{"formula": "Sc2ZnBi2S5O4", "sg": "#1", "xc": "ML-r²SCAN", "ε(0)": 27.2}
{"formula": "Ca8Cr7SbF40", "sg": "#82", "xc": "ML-r²SCAN+U and HSE06", "ε(0)": 7.6}
{"formula": "Ba2Zr7O16", "sg": "#2", "xc": "ML-HSE", "ε(0)": 19.5}
{"formula": "K3BiP2S8", "sg": "P212121", "xc": "ML-r²SCAN and r²SCAN+rVV10", "ε(0)": 11.3}